We used a machine-learned model to estimate what the named method would give for every value below; these are not calculations or measurements. Some random noise has been added.

For the segregation energy (dopant energy at the best interface site minus that inside the semiconductor) of the La2Ni3 (relaxed from COD 1540869)/Si(001) interface with one N atom in place of a host Si atom (remark: an idealized interface), surrogate r2SCAN yields about -2.6 eV.
For B substituting for Si placed at the Ba-on-Si(001) interface (remark: an idealized interface), the best-site segregation energy (interface minus semiconductor interior) at the surrogate r2SCAN level of theory is -0.82 eV.
The surrogate r2SCAN+rVV10 number for the relaxed work of separation of the Ga(010)/Ta-ended tungsten carbide-type TaN(10-11) stack with 8.2 atoms/nm² of B between the layers (remark: this method has passed no lab check, and failed one on pairs that react) is about 3.0 J/m².
Based on surrogate r2SCAN, the work of separation after relaxation for an overlayer of Ca(111) on FeB-type TiSi(210) with an amount of Ti equivalent to 1.27 ML at the buried interface (remark: not checked against measurements) is estimated at 1.77 J/m².
With surrogate HSE06, the pair binding strength (energy by which the neutral pair lies below its separate neutral constituents) for a pair of adjacent defects in CaF2 (Fm-3m) comprising Sb on the F sublattice and a single F vacancy is about 3.4 eV.
Next is an extra vanadium atom between lattice sites attached to a complex of one vacancy and three B on adjoining lattice sites in Ge (Fd-3m), where surrogate HSE06 puts the neutral-interstitial binding energy at 4.3 eV.
In the case of Co(0001) on Ta3N5(011) (pseudobrookite structure) with an amount of O equivalent to 0.43 ML trapped beneath the film (remark: not checked against measurements), the work of separation (relaxed separated slabs minus the joined interface, per unit area, with the impurity on its preferred side) from surrogate r2SCAN is about 0.80 J/m².
In the case of the defect in Ge made by adding the W interstitial to the vacancy-centred InV cluster, the capture energy (drop in energy on adding one neutral interstitial to the neutral cluster) from surrogate HSE06 is 2.26 eV.
Note on one Nb atom in an interstitial position placed at the Cu-on-Si(001) interface (remark: an idealized interface): dopant segregation energy (best interface site relative to the semiconductor interior, negative if the interface is preferred) with surrogate r2SCAN is -1.1 eV.
The surrogate r2SCAN segregation energy per dopant atom for the Sr5Si3 (relaxed from COD 8101453)/SiGe(001) interface with the B_i defect (remark: an idealized interface) is about -2.32 eV.
